Estimates, from a fitted model

# ML-estimated Debye temperature [kelvin]; ML-estimated bulk modulus [GPa]
V3Re7 (I-43m): 326 329
HfV0.5Rh1.5Ga4: 301 148
Ge2NaSi2: 337 56
Ta2CdGeS4: 248 73
Na4Sr3Ge2N6 (C2/m): 402 73
SrGa2Cu2: 255 64
DyPt2Sn: 235 138
Ga2NiSb2O9: 542 193
V0.97Ti0.03: 391 162
Fe0.92Pd1.08: 337 176
C7Ce10: 213 55
Cu3AgS2: 228 68
Ti2AlC0.92N0.08: 715 145
Yb5Ga8: 245 67
Mg2In2Te2Se3: 185 33.5
La6ZnN15 (Imm2): 379 104